These calculated values have been blurred a little, so none is exact.

If approximate HSE06 is used for a nearest-neighbor Ge_La–Y_La pair in hexagonal lanthanum oxide (P-3m1), the resulting binding energy of the complex for neutral pair from neutral constituents (energy released on pairing) is 0.06 eV.
Note on a nearest-neighbor C_As–V_Al pair in AlAs (aluminum arsenide) (remark: C_As–v_Al(0) can rearrange into a lower defect; C_As–v_Al can rearrange into a lower defect; v_Al can rearrange into a lower defect): binding energy of the complex for neutral pair from neutral constituents (energy released on pairing) with approximate HSE06 is 0.20 eV.
The approximate HSE06 result for the binding energy of the complex for neutral pair from neutral constituents (energy released on pairing) of a nearest-neighbor Mg_Ti–Mg_Ti pair in antiferrodistortive strontium titanate (remark: sensitive to the host's soft mode; the perfect host can distort, which the reference lacks; the host may rearrange around Mg_Ti–Mg_Ti(0); the host may rearrange around Mg_Ti(0)) is about -0.1 eV.
With exchange and correlation described by approximate HSE06, the binding energy of the complex for neutral pair from neutral constituents (energy released on pairing) for a nearest-neighbor F_O–Si_Hf pair in HfZrO4 (HZO) (Pc, chemically ordered alloy) is 0.9 eV.
